Learned estimates of DFT results for real and hypothetical materials

Formula, Functional, Remark, Ideal work of separation [J m⁻²]
film of MgWO4 (110) on BaZrO3 (110), ML-r²SCAN+rVV10, this method failed a lab check, 1.42
Fm-3m CdF2(111) on C2/m MnPS3(001), ML-r²SCAN+rVV10, this method failed a lab check, 0.31
film of Ag (111) on W2C (010), ML-r²SCAN+rVV10, this method failed a lab check, 2.86
film of TiTc (110) on TiTc (111), ML-r²SCAN+rVV10, this method failed a lab check, 5.18
film of LaGa2 (0001) on LaRh2 (111), ML-r²SCAN+rVV10, this method failed a lab check, 3.25
film of YRh2 (110) on Cu2SnS3 (010), ML-r²SCAN+rVV10, this method failed a lab check, 2.65
film of Cu2SnTe3 (101) on BiOCl (001), ML-r²SCAN+rVV10, this method failed a lab check, 0.23
P-3m1 CaZn2As2(0001) on P42/nmc Zn3P2(001), ML-r²SCAN+rVV10, this method failed a lab check, 0.97
film of CuTe (001) on Cu2ZnSnS4 (100), ML-r²SCAN+rVV10, this method failed a lab check, 0.20
film of TiN (100) on Mg (0001), ML-r²SCAN+rVV10, this method failed a lab check, 1.01
film of PtSi (011) on MgMoN2 (10-12), ML-r²SCAN+rVV10, this method failed a lab check, 2.48
Pnma PtSi(100) on P6322 CaTa4O11(11-20), ML-r²SCAN+rVV10, this method failed a lab check, 1.46
Imm2 Cu2GeTe3(121) on Fm-3m PbTe(111), ML-r²SCAN+rVV10, this method failed a lab check, 0.47
"P4/mmm MnPt(001) on P42/mnm GeO2(100), fit 2", ML-r²SCAN+rVV10, this method failed a lab check, 2.16
Fm-3m HfN(100) on Fm-3m Al(100), ML-r²SCAN+rVV10, this method failed a lab check, 1.98
R-3m PdCoO2(01-15) on I41/a SrZnF4(001), ML-r²SCAN+rVV10, this method failed a lab check, 1.14
film of CuAlS2 (110) on CuAl (001), ML-r²SCAN+rVV10, this method failed a lab check, 1.34
film of PbF2 (110) on SrTa4O11 (10-12), ML-r²SCAN+rVV10, this method failed a lab check, 1.19
"film of Ar (111) on Ge (110), lattice match 3", ML-r²SCAN+rVV10, this method failed a lab check, 0.12
"film of Ca2Ta2O7 (110) on Y3TaO7 (100), lattice match 2", ML-r²SCAN+rVV10, this method failed a lab check, 2.14
film of NiTe2 (0001) on AlAs (100), ML-r²SCAN+rVV10, this method failed a lab check, 0.73
film of Nb (111) on Ca4P2O (001), ML-r²SCAN+rVV10, this method failed a lab check, 1.68
film of Th3N4 (0001) on BaB2Se6 (001), ML-r²SCAN+rVV10, this method failed a lab check, 0.48
P-4m2 AlGaAs2(112) [zincblende (110)] on R-3m NaScO2(0001), ML-r²SCAN+rVV10, this method failed a lab check, 0.30